Estimated by a model fitted to DFT

{"formula": "monoclinic ZrO2", "sg": "P21/c", "case": "first-neighbour pair formed by Hf occupying one Zr site and S at a site normally held by O", "xc": "ML-predicted HSE06", "pair binding energy (Hf_Zr(0) + S_O(+4) → Hf_Zr–S_O(+4)) [eV]": -0.01}
{"formula": "alpha-quartz GeO2", "case": "C on O's site next to interstitial F", "xc": "surrogate HSE06", "binding energy of the -3 complex [eV]": -0.82}
{"formula": "4H-SiC", "sg": "P63mc", "case": "complex of Bi on the C site and W at a Si site", "xc": "ML-HSE06", "binding energy of the complex formed via Bi_C(+1) + W_Si(+1) → Bi_C–W_Si(+2) [eV]": 0.18}
{"formula": "wurtzite AlN", "sg": "P6_3mc, no. 186", "case": "complex formed by vanadium at an interstitial site and arsenic on the aluminum site", "xc": "surrogate HSE", "E_bind (As_Al× + vanadium_i× ⇌ (As_Al-vanadium_i)×, isolated defects minus complex) [eV]": 1.77}
{"formula": "ferroelectric orthorhombic HfO2", "case": "V_O-Hf_i pair", "xc": "ML-HSE06", "remark": "shallow levels aren't counted", "+1/0 level, VBM-referenced [eV]": 4.49}
{"formula": "α-Al2O3", "case": "As_O substitution paired with Ti in place of one Al atom", "xc": "ML-estimated HSE06", "remark": "shallow levels aren't counted", "+4/+3 thermodynamic level below the CBM [eV]": 6.96}
{"formula": "GaAs", "sg": "F-43m", "case": "interstitial O diffusion, zinc-blende, charge -2", "xc": "surrogate HSE06", "energy barrier for diffusion (excluding formation) [eV]": 1.77}
{"formula": "diamond cubic Si", "sg": "Fd-3m", "case": "In_Si substitution beside Ag substituting for Si", "xc": "ML-HSE06", "binding energy when E_F lies at the conduction band's bottom [eV]": 0.49}
{"formula": "cubic BN", "case": "C substituting for N with Lu occupying one B site as its nearest neighbour", "xc": "ML-HSE06", "binding energy with pair and constituents neutral [eV]": 0.67}
{"formula": "wurtzite ZnO", "case": "one In atom in place of a host Zn atom in the first coordination shell of Ti on the Zn sublattice", "xc": "surrogate HSE06", "fixed-charge binding energy for In_Zn(+1) + Ti_Zn(+1) → In_Zn–Ti_Zn(+2) [eV]": -0.46}
{"formula": "cubic diamond (C)", "case": "Bi in place of one C atom next to a S_C substitution", "xc": "ML-HSE06", "binding energy (positive if they attract) (Bi_C(-1) + S_C(0) → Bi_C–S_C(-1)) [eV]": 2.45}
{"formula": "wurtzite GaN", "case": "1NN complex of the Ta_Ga substitutional defect with the Sn_Ga substitutional defect", "xc": "ML-estimated HSE06", "remark": "shallow levels aren't counted", "+3/+2 transition level relative to the CBM (downward) [eV]": 1.17}